Learned estimates of DFT results for real and hypothetical materials

Crystal & Symmetry & System & Functional & Remark & Result \\
\hline
tetragonal Sr₃Cu₂O₄Cl₂ & I4/mmm & temp. 300 K & ML-r2SCAN meta-GGA & - & monoisotopic lattice thermal conductivity 3.8 W/(m K) \\
stannic sulfide & Ibam & neodymium-for-tin substitution, at the chemical potential limit most favorable to the defect & ML-r²SCAN+rVV10 with HSE06 band edges & further charges may be stable & formation energy with the Fermi level at midgap 2.15 eV \\